ordered Rb1.5K0.5SnCl4 (space group P-3m1, trigonal) by ML-r2SCAN meta-GGA → r2SCAN gap without the coupling 3.7 eV
C26H30N12O8 (space group P-1) by ML-r2SCAN meta-GGA → r2SCAN gap without the coupling 2.9 eV
thallium lanthanum selenide Tl3LaSe3 (space group P2_1/m, monoclinic) by ML-r2SCAN meta-GGA → r2SCAN gap without the coupling 1.5 eV
Sn3O2(SO4) (space group P2_1/m, monoclinic) by ML-r2SCAN meta-GGA → r2SCAN gap without the coupling 2.5 eV